crystal, space group, system, theory, remark, result
Ga2Ag2TeO3, C2, at 300 K, ML-r2SCAN+rVV10, -, lattice thermal conductivity κl in the absence of isotopic disorder 0.78 W/(m·K)
ZnGeO3, R3c, native Zn interstitial (Zn_i), ML-HSE06, further charges may be stable, transition level ε(+1/0) measured from the VBM 3.70 eV